# Learned estimates of DFT results for materials that may not exist (not simulated directly)

formula & symmetry & case & method & ionization potential [eV] \\
\hline
AlYCO (11$\bar{2}$0) & P6$_3$mc, no. 186 & from the bulk band edges & ML-DFT-r2SCAN & 3.8 \\
LiBa2In3O6 & Fmmm & (001) surface, from the bulk band edges & ML-DFT-r2SCAN & 4.0 \\
Ta2AsO6F & Imma & (103) surface, from the bulk band edges & ML-DFT-r2SCAN & 7.3 \\
Sc$_7$Cu$_3$O$_{19}$ (10$\bar{1}$0) & P6$_3$/m, no. 176 & from the bulk band edges & ML-DFT-HSE06 & 7.0 \\
Os$_3$Sr$_2$O$_8$ (0001) & P6$_3$mc, no. 186 & from the bulk band edges & ML-DFT-HSE06 & 2.9 \\
CrVO4 & P41 & (101) surface, from the bulk band edges & ML-DFT-HSE06 & 7.9 \\
CsS$_2$IO$_8$ (31$\bar{1}$) & C2/m, no. 12 & from the bulk band edges & ML-DFT-r2SCAN & 7.4 \\
Sr2FeOF2 & Immm & (011) surface, from the bulk band edges & ML-DFT-HSE06 & 3.0 \\